A fitted model's guesses for known or invented materials:

Be2Rh2Sr [Pmna] / ML-r²SCAN / ε″ (interband, 0.75 eV): 35.1
CoNi3Sb4 [Pmma] / ML-r²SCAN / ε″ (interband, 0.75 eV): 53
Ga6Hf10N [P-31m] / ML-r²SCAN / ε″ (interband, 0.75 eV): 35.6
CuNi3P8 [C2/m] / ML-r²SCAN / ε″ (interband, 0.75 eV): 21.0
AsPd6 [P4/mmm] / ML-r²SCAN / ε″ (interband, 0.75 eV): 54
Li2HgBi [I4/mmm] / ML-r2SCAN+rVV10 / ε″ (interband, 0.75 eV): 19.1
PtRhVW [Pmmm] / ML-r²SCAN / ε″ (interband, 0.75 eV): 27.9
Pt5V4Zn [P4/mmm] / ML-r²SCAN / ε″ (interband, 0.75 eV): 52
AgCuSr3 [Cmmm] / ML-r²SCAN / ε″ (interband, 0.75 eV): 39.5
Au4LuRh [F-43m] / ML-r²SCAN / ε″ (interband, 0.75 eV): 51
HfZrRh2 [Cmm2] / ML-r²SCAN / ε″ (interband, 0.75 eV): 42.7
Ba6Si3O2 [I4/mmm] / ML-r2SCAN+rVV10 / ε″ (interband, 0.75 eV): 6.9
Na2SiZn [Cmcm] / ML-r²SCAN / ε″ (interband, 0.75 eV): 1.45
Nb3Si4Y2 [Pnma] / ML-r²SCAN / ε″ (interband, 0.75 eV): 36.5
Ir4MgSi4Sn5Y2 [P1] / ML-r²SCAN / ε″ (interband, 0.75 eV): 17.2
AlC2SbTi4 [P-6m2] / ML-r²SCAN / ε″ (interband, 0.75 eV): 42.1